## MgCu3O4 (Pmn21), H in an interstitial position
ML-r2SCAN with HSE06 band edges results
remark: further charges may be stable
E(0/+) - E_VBM: 1.92 eV

## Ba4V3Zn4Mo3 (R-3)
ML-r2SCAN results
resistivity ρ at 300 K: 137 μΩ-cm